Approximate values from a learned model for materials that may not exist (not calculations).

## cupric telluride (0001) surface (space group R-3m)
ML-r²SCAN results
ΔE_ads(OOH) at the r²SCAN level: 4.64 eV

## Sc3U3AlCr8Cu8Ag (0001) surface (space group R3m)
ML-RPBE results
H adsorption energy (RPBE): -0.48 eV

## Hf3NiGa3 (space group C2/m), (001) surface
an ML model of the study of adsorption in HSE06+D4 (starting from r²SCAN's structures) results
CH3 adsorption energy (HSE06+D4): -0.17 eV

## intermetallic Ta2CrAl (1 1 0) surface (space group P4122)
ML-RPBE results
RPBE Ead(OH): -1.48 eV

## zirconium iron germanide ZrFe3Ge2 (space group P63/mmc), (10-10)-oriented surface
ML-RPBE results
O adsorption energy (RPBE): -1.63 eV

## Rh2SbTi (10-10) surface (space group P63mc)
an ML model of the study of adsorption in HSE06+D4 (starting from r²SCAN's structures) results
HSE06-D4 Ead of F: -1.79 eV

## La2Ir3Ga (space group R-3m), (0001) surface
ML-RPBE results
N adsorption energy (RPBE): -0.93 eV

## intermetallic Ce4Sn3 (1 0 0) surface (space group I-43d)
ML-r²SCAN results
ΔE_ads(H2O) at the r²SCAN level: -0.94 eV

## iron zinc antimonide Fe12ZnSb3 (space group P4/mmm), (1 0 0)-oriented surface
an ML model of the study of adsorption in HSE06 (starting from r²SCAN's structures) results
HSE06 adsorption energy of CO: -1.75 eV

## magnesium manganese nitride Mg3Mn2N4 (space group Pmmn), (0 0 1)-oriented surface
ML-r²SCAN results
hydrogen adsorption energy calculated with the r²SCAN functional: -0.39 eV

## barium strontium aluminum arsenide Ba3Sr21Al8As24 (space group P-1), (1 1 1)-oriented surface
an ML model of the study of adsorption in HSE06 (starting from r²SCAN's structures) results
HSE06 adsorption energy of CO: -0.55 eV

## intermetallic Zn3Ga2 (0001) surface (space group P63/mmc)
an ML model of the study of adsorption in HSE06+D4 (starting from r²SCAN's structures) results
HSE06-D4 Ead of H: 0.39 eV

## scandium hafnium nitride Sc6Hf2N (space group Pmmm), (0 1 1)-oriented surface
an ML model of the study of adsorption in HSE06+D4 (starting from r²SCAN's structures) results
OH adsorption energy (HSE06+D4): -3.02 eV

## potassium rubidium aluminum arsenide K2RbAlAs2 (space group Ibam), (1 3 0)-oriented surface
ML-RPBE results
RPBE Ead(CO): -0.18 eV

## intermetallic Pd2Cu5Au2 (0 1 0) surface (space group C2/m)
an ML model of the study of adsorption in HSE06+D4 (starting from r²SCAN's structures) results
HSE06-D4 Ead of N: 1.57 eV

## intermetallic CaAl4 (1 1 2) surface (space group I4/mmm)
ML-r²SCAN results
oxygen adsorption energy calculated with the r²SCAN functional: -2.08 eV

## Ca7Si4GeSb2P2 (2 0 -1) surface (space group P21)
ML-RPBE results
RPBE Ead(OOH): 2.14 eV

## cesium sodium tantalum telluride Cs2NaTaTe4 (space group P-1), (1 -1 2)-oriented surface
an ML model of the study of adsorption in HSE06+D4 (starting from r²SCAN's structures) results
HSE06-D4 Ead of S: 0.04 eV

## ZnIn2GeP4 (space group I-4), (103) surface
an ML model of the study of adsorption in HSE06+D4 (starting from r²SCAN+rVV10's structures) results
HSE06-D4 Ead of H: -0.45 eV

## WCu4Au3O12 (space group Cmmm), (011) surface
ML-r²SCAN results
ΔE_ads(NH3) at the r²SCAN level: -1.49 eV

## SrAg10AsHOF12 (0 0 1) surface (space group P4/mmm)
ML-RPBE results
Cl adsorption energy (RPBE): 0.15 eV

## manganese cobalt boride MnCo3B2 (space group Pma2), (0 0 1)-oriented surface
ML-RPBE results
H adsorption energy (RPBE): -0.47 eV

## La4ZnSi3 (space group Pmm2), (111) surface
an ML model of the study of adsorption in HSE06 (starting from r²SCAN's structures) results
ΔE_H* (HSE06): -0.79 eV

## ScAs3Ru6Au3 (1 3 1) surface (space group Cccm)
ML-r²SCAN results
hydrogen adsorption energy calculated with the r²SCAN functional: -0.73 eV

## WP2 (space group I4/mmm), (110) surface
ML-r²SCAN results
ΔE_ads(CO) at the r²SCAN level: -1.42 eV

## Si3SnTe4 (space group P4/mmm), (110) surface
an ML model of the study of adsorption in HSE06+D4 (starting from r²SCAN+rVV10's structures) results
HSE06-D4 Ead of S: -0.42 eV

## praseodymium cobalt arsenide PrCo4As12 (space group Im-3), (1 0 0)-oriented surface
an ML model of the study of adsorption in HSE06 (starting from r²SCAN's structures) results
ΔE_H* (HSE06): -0.27 eV

## dysprosium yttrium tantalum oxide DyY3Ta4O16 (space group C2/m), (0 1 0)-oriented surface
ML-RPBE results
N adsorption energy (RPBE): 2.54 eV

## CaRhTeO6 (11-22) surface (space group P-31c)
ML-RPBE results
H adsorption energy (RPBE): -1.48 eV

## HgV4O10 (space group C2/m), (20-1) surface
ML-r²SCAN results
ΔE_ads(NH3) at the r²SCAN level: -1.16 eV

## titanium niobium nitride Ti2NbN3 (space group I4/mmm), (1 1 0)-oriented surface
ML-RPBE results
N adsorption energy (RPBE): 0.61 eV

## CuO (space group P63mc), (10-10) surface
ML-RPBE results
H adsorption energy (RPBE): -0.63 eV